formula, space group, system, functional, remark, result
rhombohedral RbHoS2(0001)/monoclinic Pt5Se4(001) interface, -, -, ML-r2SCAN+rVV10, this method failed a lab check, work of separation 0.5 J/m²
orthorhombic Mg2C3, #58, C monovacancy, ML-DD-RSH-CAM, further charges may be stable, transition level above valence band (+1/0) 1.5 eV
Al0.55B0.28Si0.17O0.63N0.63 glass, -, -, ML-r2SCAN+rVV10, a learned potential made the glass, formation energy -2.0 eV/atom
tetragonal Al2Zr2Sc, #127, -, ML-r2SCAN, -, bulk modulus 100 GPa
hexagonal C, #194, dilute N substitutional, ML-r2SCAN+rVV10, -, heat of solution from its element 1.0 eV
orthorhombic ZnCa3O4, #47, "(112) slab, from the bulk band edges", ML-r2SCAN, -, ionization energy 4.3 eV
tetragonal Cd5Te4S, #82, (120) slab, ML-r2SCAN+rVV10, -, ionization energy 5.7 eV
tetragonal Ru3MnZr4, #123, (110) slab, ML-r2SCAN, -, surface energy 2.1 J/m²
orthorhombic Mg5Ca3Sr2C5, #62, T = 300 K, ML-r2SCAN, -, isotopically pure lattice thermal conductivity 3.0 W/(m K)
tetragonal Ni5SiGe, #123, (001) slab, ML-r2SCAN, -, surface energy 2.1 J/m²
tetragonal Si2GeTe2S6, #110, carriers: both, "ML-HSE06 with spin-orbit coupling where it matters, averaged at 300 K", -, mean hole mass in HSE06 0.9 mₑ
crystalline ZrC/ZrO2 interface, -, -, ML-r2SCAN, a learned potential made the glass; this method failed a lab check, effective work function 4.4 eV
cubic Ag(111)/orthorhombic Sr2In2O5(100), -, -, ML-r2SCAN+rVV10 with HSE06 band edges, this method failed a lab check, electron barrier 1.4 eV
β-Al0.75Ga1.25O3/β-AlGaO3 on β-Al0.75In0.25GaO3(010), -, -, an ML model of a dielectric-dependent hybrid+SOC, this method failed a lab check, hole barrier from the first layer into the second 0.0 eV
SrCoSbO5, C2/c, -, ML-r2SCAN+U, -, estimated band gap 1.7 eV
monoclinic Fe2Sr3O6, #9, -, ML-r2SCAN, -, mean lattice thermal conductivity with one isotope of each element at 300 K by the Boltzmann equation in r2SCAN 2.4 W/(m K)